Estimated by a model fitted to DFT

- monoclinic hafnium oxide [No. 14], Y-Li pair (Y_Hf–Li_i): ML-predicted HSE06 E_bind (energy released on pairing) for (Y_Hf-Li_i)^{+} formed from Y_Hf^{0} + Li_i^{+} 0.13 eV